The (112) surface of CsNaSr4Y2F16 in I4/mmm was studied in ML-r²SCAN, where its valence band maximum below the vacuum level equals 8.04 eV. a PtTi5O12(011) slab in F222, no. 22 was studied in ML-r²SCAN, where its valence band maximum below the vacuum level equals 7.09 eV. Within ML-r²SCAN, a wurtzite-stannite Cu2HgSiSe4(010) slab is found to have a valence band maximum below the vacuum level of 5.05 eV. a BaCu2GeS4(01-13) slab in P3121, no. 152 was studied in ML-r2SCAN+rVV10, where its valence band maximum below the vacuum level equals 4.69 eV. a BeP2(31-1) slab in C2/c, no. 15 was studied in ML-r²SCAN, where its valence band maximum below the vacuum level equals 5.29 eV. a Zn2TeS(110) slab in I-42d, no. 122 was studied in ML-r2SCAN+rVV10, where its valence band maximum below the vacuum level equals 5.81 eV. a ZrW2O8(110) slab in C2/c, no. 15 was studied in ML-r²SCAN, where its valence band maximum below the vacuum level equals 9.37 eV. The (01-15) surface of Cs2ThU3O12 in R-3m was studied in ML-r²SCAN, where its valence band maximum below the vacuum level equals 5.44 eV. The (102) surface of K2TlVSe4 in I-42m was studied in ML-r2SCAN+rVV10, where its valence band maximum below the vacuum level equals 4.68 eV. a Hf2N2S(10-12) slab in P-3m1, no. 164 was studied in ML-r2SCAN+rVV10, where its valence band maximum below the vacuum level equals 5.22 eV. Within ML-r²SCAN, a CeO3(100) slab in Aea2, no. 41 is found to have a valence band maximum below the vacuum level of 6.48 eV. a CaAgP(10-10) slab in P63/mmc, no. 194 was studied in ML-r²SCAN, where its valence band maximum below the vacuum level equals 3.32 eV.